{"formula": "amorphous Mg45Al41Si14 oxide", "xc": "ML-r²SCAN", "remark": "a learned potential made the glass", "ΔE_f [eV atom⁻¹]": -3.0}
{"formula": "HfN(100) [Fm3̄m] deposited on RuIn₃(001) [P4₂/mnm]", "xc": "ML-r2SCAN+rVV10 with HSE06 band edges", "remark": "this method failed a lab check", "φ_Bn [eV]": 0.4}
{"formula": "WTa/amorphous Al₂O₃", "xc": "ML-r²SCAN", "remark": "a learned potential made the glass; this method failed a lab check", "effective workfunction Φ_eff [eV]": 3.9}
{"formula": "crystalline W₃Al/amorphous Al₂O₃", "xc": "ML-r²SCAN", "remark": "a learned potential made the glass", "unrelaxed work of separation [J/m2]": 2.4}
{"formula": "barium metaniobate", "sg": "P1̄", "xc": "ML-r2SCAN+rVV10, quasi-harmonic to first order", "r2SCAN-calculated average linear thermal expansivity at T = 300 K [10⁻⁶/K]": 8}
{"formula": "Sc₂Zn₄AgNaO₈", "sg": "P6₃/mmc", "xc": "ML-r²SCAN", "K_0 [GPa]": 137}
{"formula": "amorphous (TeO₂)₀.₆₀₈(Ta₂O₅)₀.₁₇(ZnO)₀.₂₂₂", "xc": "ML-r²SCAN", "remark": "a learned potential made the glass", "static relative permittivity": 20}
{"formula": "amorphous Ga₂₂Ge₂₇Sb₆Se₄₅ (at.%)", "xc": "ML-r2SCAN+rVV10", "remark": "a learned potential made the glass", "mass density (ρ) [g cm⁻³]": 5.0}
{"formula": "Ba₃La₂Ag₃Te₄AuSe₄", "sg": "P1", "xc": "ML-r2SCAN+rVV10", "ΔH_f [eV atom⁻¹]": -1.5}
{"formula": "W₂BaCs₂O₈", "sg": "C2/c", "case": "(100) face", "xc": "ML-r2SCAN+D4", "ionization energy [eV]": 5.7}
{"formula": "niobium", "sg": "P6₃/mmc", "case": "Ga in dilute solid solution", "xc": "ML-r²SCAN", "ΔH_sol (elemental solute reference) [eV]": -0.9}
{"formula": "GaV₂Ti₂C₃", "sg": "P6₃/mmc", "xc": "ML-r²SCAN", "K_0 [GPa]": 210}